# Properties predicted by machine learning for real and hypothetical materials (not first-principles results)

[ML-DFT-r2SCAN] Re₂V₃Ga (#194): cohesive energy = 5.7 eV atom⁻¹
[ML-r²SCAN+rVV10] ScBTe₂F₂ (#7): cohesive energy = 4.9 eV atom⁻¹
[ML-DFT-r2SCAN] Mg2(BO3)(NO3) (P1): cohesive energy = 5.1 eV atom⁻¹
[ML-DFT-r2SCAN] Mg₃Tl (#225): cohesive energy = 1.8 eV atom⁻¹
[ML-DFT-r2SCAN] PdCdMn (F-43m): cohesive energy = 3.0 eV atom⁻¹
[ML-DFT-r2SCAN] Ba6Sn2F (P21/c): cohesive energy = 3.3 eV atom⁻¹
[ML-DFT-r2SCAN] CaLaAl₃O₇ (#35): cohesive energy = 6.5 eV atom⁻¹
[ML-DFT-r2SCAN] MoTc (#221): cohesive energy = 5.9 eV atom⁻¹
[ML-DFT-r2SCAN] HfRh2Zn (I4/mmm): cohesive energy = 5.6 eV atom⁻¹
[ML-DFT-r2SCAN] Sr₃Ni₂Sc₂As₄ (#164): cohesive energy = 4.3 eV atom⁻¹
[ML-DFT-r2SCAN] Rh₂AlGe₃ (#38): cohesive energy = 4.8 eV atom⁻¹
[ML-DFT-r2SCAN] Ga5Nb (R-3): cohesive energy = 3.5 eV atom⁻¹